Approximate values from a learned model for materials that may not exist (not first-principles results).

We ran ML-r2SCAN+rVV10 on bilayer TaPt2Te3 (remark: this method failed a lab check) and found that its interlayer separation energy is 0.380 J/m2.
We ran ML-HSEsol on ZnGa₂S₄ [I4̄, tetragonal] (remark: without LO-TO splitting) and found that its maximum zone-center phonon frequency (no LO-TO splitting) is 376 cm⁻¹.
We ran ML-r2SCAN, quasi-harmonic to first order on Rb₂TlCrF₆ [Fm3̄m, cubic] and found that its r2SCAN-calculated average linear thermal expansivity at T = 300 K is 25.3 ppm/°C.
When an aluminum-for-beryllium substitution (Al_Be) in BeGa₂GeN₄ [Pc, monoclinic] is calculated with ML-DD-RSH-CAM (remark: further charges may be stable), the charge-state transition level (+/0) referenced to the VBM is 4.54 eV.
We ran ML-r2SCAN+rVV10 on TiOP₂ [R3̄m, rhombohedral] and found that its estimated band-gap energy is 0.00 eV.
When CaCo(PO₄)₂ [C2/m, monoclinic] is calculated with ML-r2SCAN+U, the estimated band-gap energy is 0.58 eV.
When the a-SiO₂/a-HfO₂ heterostructure with a ternary oxide interlayer of 50 cation% Ga and 50 cation% Th is calculated with ML-DFT-r2SCAN (remark: a learned potential made the glass; this method failed a lab check; the HfO2 is largely crystalline), the threshold voltage shift ΔV_th is -0.144 V.
We ran ML-RPBE on the (100) surface of Li2TlGaSn11Pd2 [P-43m] and found that its energy of nitrogen adsorption with the revised Perdew–Burke–Ernzerhof (RPBE) functional is 0.97 eV.